Estimated by a model fitted to DFT

At the ML-r²SCAN+rVV10 level, ScPt₃ (100) on RbNdS₂ (101̄1) (remark: this method failed a lab check: work of separation) shows a work of separation of 1.1 J/m².
According to ML-r²SCAN+rVV10, Tb (101̄1) on V (100) has a work of separation of 2.9 J/m².
At the ML-r²SCAN+rVV10 level, TaAs₂ (101̄) on TaRu (101) shows a work of separation of 2.69 J/m².
At the ML-r²SCAN+rVV10 level, InGaAs₂ (100) [zincblende (110)] on MgF₂ (110) shows a work of separation of 0.31 J/m².
According to ML-r²SCAN+rVV10, Pnma SrCaSn(100) on Fm-3m BaTe(100) has a work of separation of 0.76 J/m².
According to ML-r²SCAN+rVV10, TaMoN (001) on SrTl (100) has a work of separation of 1.25 J/m².
According to ML-r²SCAN+rVV10, Sn (101) on PtCoO₂ (0001) has a work of separation of 4.19 J/m².
At the ML-r²SCAN+rVV10 level, Cmcm TaB(010) on P6222 NbSi2(10-10) shows a work of separation of 4.67 J/m².
According to ML-r²SCAN+rVV10, HfSiS (001) on GaAsO₄ (011̄2) (remark: this method failed a lab check: work of separation) has a work of separation of 0.51 J/m².
At the ML-r²SCAN+rVV10 level, RhSi (110) on Ta (110) shows a work of separation of 4.35 J/m².
At the ML-r²SCAN+rVV10 level, NbIr₃ (111) on AlB₂ (0001) shows a work of separation of 4.91 J/m².
At the ML-r²SCAN+rVV10 level, Pm-3n V3Sn(111) on R-3m NaErS2(0001) (remark: this method failed a lab check: work of separation) shows a work of separation of 1.24 J/m².
According to ML-r²SCAN+rVV10, tetragonal MoO₂ (001) on RuAl (100) has a work of separation of 3.41 J/m².
According to ML-r²SCAN+rVV10, Ag (100) on RbTmS₂ (0001) (remark: this method failed a lab check: work of separation) has a work of separation of 0.3 J/m².
According to ML-r²SCAN+rVV10, Al (111) on Cu₂SiS₃ (010) (remark: this method failed a lab check: work of separation) has a work of separation of 0.92 J/m².
At the ML-r²SCAN+rVV10 level, YH₂ (111) on Cu₃Sn (021) shows a work of separation of 1.66 J/m².